ML-DFT (r2SCAN) predicts that AlRu6Ge6 (P6/mmm) (remark: without LO-TO splitting) has a highest zone-center phonon of 324 cm⁻¹.

ML-r2SCAN+U gives a neutral missing O atom (v_O) in monoclinic CoSn(AsO4)2 (P21/m) (O-rich) a formation energy of 2.2 eV.

ML-DFT (r2SCAN) predicts that V5Sn (Cmmm) has a plasma frequency of 2.5 eV.

ML-DFT (r2SCAN) predicts that orthorhombic ScPtZn3 (Cmcm) has a formation energy of -0.6 eV per atom.

ML-r2SCAN+rVV10 predicts that amorphous Hf96La4 oxynitride with 35% N (remark: a learned potential made the glass) has a density of 9.8 g/cm³.

ML-r2SCAN+U and HSE06 gives hexagonal Rb6FeO4 (P63mc) a static dielectric constant of 9.

ML-DFT (r2SCAN) predicts that Tb3Ni2Ge4 (C2/m) has a plasma frequency of 3.1 eV.

ML-DFT (r2SCAN) predicts that rhombohedral Fr4CaMg3F12 (R-3m) has an electronic permittivity of 2.3.

ML-HSE06 with spin–orbit coupling predicts that Hg0.6875Cd0.3125S/Hg0.0625Cd0.9375S on InP(001) (remark: this method failed a lab check) has a hole barrier from the first layer into the second of 0.4 eV.

ML-RPBE gives the (010) surface plane of monoclinic Ag2HgSnSe4 (Pc) an adsorption energy of H by RPBE of 0.7 eV.

ML-r2SCAN+rVV10 predicts that monoclinic Ba2BMnO (P21/m) (remark: without LO-TO splitting) has a highest zone-center phonon of 797 cm⁻¹.

ML-r2SCAN+rVV10 predicts that amorphous Zr51Nb40Te5Ge4 oxide (remark: a learned potential made the glass) has a density of 5.1 g/cm³.

ML-DFT (r2SCAN) gives trigonal InAlMoO6 (P-31c) (remark: without LO-TO splitting) a highest zone-center phonon of 813 cm⁻¹.

ML-r2SCAN, quasi-harmonic to first order predicts that TiSi (Pnma) has a mean linear thermal expansion at 300 K by r2SCAN of 8 10⁻⁶/K.

ML-DFT (r2SCAN) predicts that phosphorus in copper at 700 K has a free energy of segregation to grain boundaries of -0.8 eV.

ML-DFT (r2SCAN) predicts that Co–Ni–Ge–B amorphous alloy (53 at.% Co, 21 at.% Ni, 8 at.% Ge and 18 at.% B) (remark: a learned potential made the glass; the modulus is about 15% above a fully relaxed glass's) has a Young's modulus of 152 GPa.

ML-r2SCAN+rVV10 gives monoclinic C12H16In2O4S2 (P21) a hole mass of 5 m_e.

ML-r2SCAN+U gives monoclinic Y2FeGaO6 (P21/c) a formation energy of -3.0 eV per atom.

ML-DFT (r2SCAN) predicts that Sc6Ti6IrRhAu10 (Pc) has a plasma frequency of 2.3 eV.

ML-r2SCAN+rVV10 gives monolayer GeSe on NiSi2(110) a unrelaxed work of separation of 0.7 J/m².

ML-DFT (r2SCAN) predicts that orthorhombic IrMo2Au (Ama2) has a bulk modulus of 272 GPa.

ML-r2SCAN+rVV10 predicts that V(110) on CoSi2(110) (fluorite structure) (remark: this method failed a lab check) has a work of separation of 4.9 J/m².

ML-DFT (r2SCAN) predicts that the (10-1) surface plane of monoclinic Y4CoSe2S (P2/m) has a work function of 3.1 eV.

ML-DFT (r2SCAN) gives a dilute Co solute in Zr (P63/mmc) a heat of solution from its element of 1.0 eV.

ML-r2SCAN with HSE06's shift gives a-As–Te–S (3 at.% As, 16 at.% Te and 81 at.% S) (remark: a learned potential made the glass; this method failed a lab check) an estimated Tauc gap of 1.5 eV.

ML-DFT (r2SCAN) gives the (010) surface of Tl2SeO4 (Pnma) a surface energy of 0.2 J/m².

ML-DFT (r2SCAN) predicts that rhombohedral La3Ni2Zn7 (R-3m) has an estimated band gap of 0.0 eV.

ML-DFT (r2SCAN) predicts that the (010) surface plane of monoclinic tungstic oxide (WO3) (P21/c) (from the bulk band edges) has an ionization energy of 8.5 eV.

ML-r2SCAN+D4 predicts that the (001) surface plane of orthorhombic LaSeCl (Pmmn) has a surface energy of 0.1 J/m².

ML-DFT (r2SCAN) gives a-Si74C18H8 (density 2.222 g/cm³) (remark: a learned potential made the glass) a static dielectric constant of 16.

ML-RPBE predicts that the (001) surface of Pd8Ti33N30 (P-1) has an adsorption energy of H by RPBE of -0.2 eV.

ML-r2SCAN and r2SCAN+rVV10 predicts that NiHf3S6 (P31m) has a static dielectric constant of 22.